# ML estimates for possibly hypothetical materials

Compound; Space group; Case; Method; Remark; Result
Ca2Hf7O16; R-3; Li on Ca's site, in the growth that favours it most; ML-r²SCAN with HSE06 band edges; further charges may be stable; formation energy with the Fermi level at midgap 0.05 eV
Ag2GeTeSe2; Imm2; Ge_Ag, at the allowed chemical potentials that minimize its formation energy; ML-r²SCAN+rVV10 with HSE06 band edges; further charges may be stable; formation energy with the Fermi level at midgap 0.91 eV
Zn2SiTe4; I-4; Te_i, at the allowed chemical potentials that minimize its formation energy; ML-r²SCAN+rVV10 with HSE06 band edges; further charges may be stable; formation energy with the Fermi level at midgap 2.31 eV
pyrochlore-type lanthanum zirconate; -; Ir_i, at the allowed chemical potentials that minimize its formation energy; ML-r²SCAN with HSE06 band edges; further charges may be stable; formation energy with the Fermi level at midgap 3.80 eV
Zn2Al2Se5; C2; As on Se's site; an ML model of the study of a defect (r²SCAN, against HSE06's band edges); further charges may be stable; defect formation energy at mid-gap under the most favorable growth conditions 0.73 eV
Hg2GeSiP4; I-4; Sb_Ge, at the allowed chemical potentials that minimize its formation energy; ML-r²SCAN+rVV10 with HSE06 band edges; further charges may be stable; formation energy with the Fermi level at midgap 1.03 eV
Be2O(CN2); P-4m2; C on Be's site, in the growth that favours it most; ML-r²SCAN with HSE06 band edges; further charges may be stable; formation energy with the Fermi level at midgap 3.74 eV
Ba2Zr3S8; C2/m; K_Ba, at the allowed chemical potentials that minimize its formation energy; ML-r²SCAN+rVV10 with HSE06 band edges; further charges may be stable; formation energy with the Fermi level at midgap 0.38 eV
Cu2Al2Te3Se; C2; interstitial F, in the growth that favours it most; ML-r²SCAN+rVV10 with HSE06 band edges; further charges may be stable; formation energy with the Fermi level at midgap 1.23 eV
Li3PaS4; P2/c; N on S's site; an ML model of the study of a defect (r²SCAN, against HSE06's band edges); further charges may be stable; defect formation energy at mid-gap under the most favorable growth conditions 1.66 eV
MnTcO3; R3c; Re on Tc's site, in the growth that favours it most; ML-r²SCAN with HSE06 band edges; further charges may be stable; formation energy with the Fermi level at midgap 0.47 eV
TiSn4O10; P-1; H_i; an ML model of the study of a defect (r²SCAN, against HSE06's band edges); further charges may be stable; defect formation energy at mid-gap under the most favorable growth conditions -0.31 eV